Task: estimate the ML-r2SCAN result for YbCoGa5 [P4/mmm].
Answer: ωp 4.20 eV